Estimated by a model fitted to DFT

We ran surrogate HSE06 on the Cl_i-Cl_i pair in 3C-SiC and found that its binding energy for Cl_i(-1) + Cl_i(+1) → Cl_i–Cl_i(0) is 1.52 eV.
When Mo occupying one Al site with a single P atom replacing Al as its nearest neighbour in θ-Al2O3 is calculated with ML-HSE06, the binding energy (attraction positive) for Mo_Al(-1) + P_Al(-2) → Mo_Al–P_Al(-3) is 0.61 eV.
We ran ML-predicted HSE06 on Ni at an interstitial site next to one P atom in place of a host Si atom in diamond cubic Si (space group Fd-3m) and found that its binding energy of the complex formed via P_Si(+1) + Ni_i(0) → P_Si–Ni_i(+1) is -0.08 eV.
We ran estimated HSE06 on Na on the Hf sublattice and substitutional La on the Hf site side by side in monoclinic HfO2 and found that its binding energy at E_F = the conduction band's bottom is -0.39 eV.
When Y on Al's site next to interstitial Cl in wurtzite AlN is calculated with estimated HSE06, the charge-neutral pair binding energy is 0.53 eV.
When an empty N lattice site paired with the K interstitial at nearest-neighbour distance in wurtzite GaN (space group P63mc) is calculated with estimated HSE06, the binding energy for v_N(-1) + K_i(+1) → v_N–K_i(0) is 1.34 eV.
We ran surrogate HSE06 on the Ag_Si-Cd_Si pair in α-quartz SiO2 and found that its binding energy of the -5 complex is -2.52 eV.